ML-r2SCAN gives LaCu2AsO (Cmcm) an elastic modulus c33 of 176 GPa.
ML-r2SCAN predicts that V2Ba2O7 (P-1) has an elastic modulus c33 of 96 GPa.
ML-r2SCAN+rVV10 gives SnAuY3Se7 (P63) an elastic modulus c33 of 70 GPa.
ML-r2SCAN+rVV10 predicts that In2Ta3S6 (R32) has an elastic modulus c33 of 41 GPa.